Predictions of a model fitted to DFT for known or invented materials (not simulated directly)

* Ca3Fe2O9Te (space group P-3c1): ML-r2SCAN+U effective hole mass 2.60 m_e